These calculated values have been blurred a little, so none is exact.

As for substitutional Ga on Si site 2 of plane 3, with 4 Si nearest neighbors, in sample 1 of an amorphous Ti0.50Si0.50 contact to Si, the electron SBH shift with approximate r²SCAN (Ansatz, unrelaxed, k points: 2) comes out at 0.53 eV.
The approximate r²SCAN unrelaxed W_sep for AgFe on an a-HfO2 substrate (remark: a learned potential made the glass) is about 0.50 J m⁻².
Using approximate HSE, we find that the E_bind (positive means attraction) for neutral defects for Cl replacing O adjacent to In replacing Ga in monoclinic Ga2O3 is -0.29 eV.
What does approximate r²SCAN give for the energy with respect to the main interfacial site when replacing Ge in the first atomic layer of germanium of the GaAs/Ge(001) heterojunction with Sn replacing an interfacial Ge atom (incorporated dose: 1.55x10^14 at/cm2)? about 0.06 eV.
Property: trap level E_t − E_v (0/-); system: Cl replacing O adjacent to Li replacing Ga in beta-Ga2O3; approximate HSE value: about 1.4 eV.
The approximate r²SCAN result for the segregation energy E_seg from the Al0.5Ga0.5As interior of Al0.5Ga0.5As on (001) GaAs with Sb substitution for As at the interface (incorporated dose: 0.78x10^14 at/cm2) is -0.11 eV.
Approximate r²SCAN+rVV10 with HSE06 band edges puts the band offset CBM(MoSeS) − CBM(WSeS) for 1L-MoSeS/1L-WSeS at -0.21 eV.
The E_bind (positive means attraction) for C_{i}× + O_{i}× ⇌ (C_{i}–O_{i})× that approximate HSE assigns to a C self-interstitial adjacent to the O interstitial in 4H-SiC (P6_3mc, hexagonal) is 2.5 eV.
The approximate r²SCAN data give the relative energy of the most stable configuration found at 3.61 Å separation (q = -3, closest pair set to zero) for F replacing O adjacent to a Sn vacancy in rutile SnO2 (remark: F_O–v_Sn can rearrange into a lower defect) as 1.58 eV.
Estimated p-type Schottky barrier height for the Al–InAlAs2(001) interface (remark: this method failed a lab check: a barrier's change between two contacts on one III–V crystal; this method failed a lab check: a barrier's change between two nitrides or other such compounds on Si or Ge) (approximate r²SCAN with HSE06 band edges): 0.39 eV.
